About these data: all values are estimated by a machine-learned model of the named method and are neither calculated nor measured. Some random noise has been added.

The ML-estimated r2SCAN functional places the interfacial dopant segregation energy for As occupying one Si site where WC meets Si(001) (remark: an idealized interface) at -0.1 eV.
With the ML-estimated r2SCAN functional, the minimum segregation energy (interface minus semiconductor interior, at the most favourable site) for Fe at an interstitial site at the junction of Gd5Si3 (relaxed from COD 1533596) and Ge(111) (remark: an idealized interface) works out to about -3.3 eV.
The table lists the ML-estimated r2SCAN dopant segregation energy (best interface site relative to the semiconductor interior, negative if the interface is preferred) for the Ru interstitial at the junction of Re and Si(001) (remark: an idealized interface) as about -2.1 eV.
The segregation energy (negative when the best interface site is more stable than a site inside the semiconductor) that ML-estimated r2SCAN assigns to amorphous Lu2O3 on Ge(001) with the S interstitial at the interface (remark: an idealized interface; a learned potential made the glass) is about -1.9 eV.
[ML-estimated r2SCAN] The interfacial segregation energy for interstitial Ag in the interfacial region of Sr (fcc)/Si(111) (remark: an idealized interface) is -2.8 eV.
Within the ML-estimated r2SCAN approximation, the bulk-to-interface segregation energy for the Ru interstitial sitting between the ZrW2 film and the Si(110) surface (remark: an idealized interface) takes the value -3.9 eV.
This section concerns the N_Ge substitutional defect where Mo3Si meets Ge(111) (remark: an idealized interface), whose segregation energy (minimum dopant energy over interface sites minus its energy within the semiconductor) in ML-estimated r2SCAN is about -2.7 eV.
We consider an extra W atom between lattice sites at an interface site in the Zn/Si(110) stack (remark: an idealized interface), for which the ML-estimated r2SCAN segregation energy (minimum dopant energy over interface sites minus its energy within the semiconductor) is about -1.8 eV.
Going by ML-estimated r2SCAN, the interface segregation energy (referenced to the dopant inside the semiconductor, negative if the best interface site attracts it) for the In-on-Si substitution in the interfacial region of amorphous Zr0.7La0.3O1.85/Si(001) (remark: an idealized interface; a learned potential made the glass) should be about 0.0 eV.
Result for a single B interstitial at the SiGe(001) face beneath a layer of TiSi (remark: an idealized interface), ML-estimated r2SCAN level, interface segregation energy (lowest-energy interface site minus semiconductor bulk site): -3.7 eV.
ML-estimated r2SCAN predicts the energy of segregation (dopant at the optimal interface site minus dopant in the semiconductor) for interstitial Au at the Si(001) face beneath a layer of Hf5Ge3 (remark: an idealized interface) to be -3.0 eV.
The ML-estimated r2SCAN prediction for the energy of segregation (dopant at the optimal interface site minus dopant in the semiconductor) of the YCu2 (relaxed from COD 2310298)/Si(111) heterointerface hosting one Se atom in place of a host Si atom (remark: an idealized interface) is about -2.9 eV.
With exchange and correlation described by ML-estimated r2SCAN, the dopant segregation energy for the H_i defect at the Si(110) face beneath a layer of Pt2Si (remark: an idealized interface) is about -1.1 eV.
Note on interstitial Hf at the interface of In on Si(110) (remark: an idealized interface): bulk-to-interface transfer energy (dopant energy at the best interface site minus that in the semiconductor) with ML-estimated r2SCAN is about -2.1 eV.
Question: For a substitutional Te atom at the interface that Ge(001) forms with Pd5In3 (relaxed from COD 1539292) (remark: an idealized interface), what is the bulk-to-interface transfer energy (dopant energy at the best interface site minus that in the semiconductor) in ML-estimated r2SCAN? Answer: -2.4 eV.
What does ML-estimated r2SCAN give for the segregation energy (energy change on moving the dopant from inside the semiconductor to its most stable interface site) of Zn substituting for Ge where V3Ir meets Ge(001) (remark: an idealized interface)? -0.91 eV.
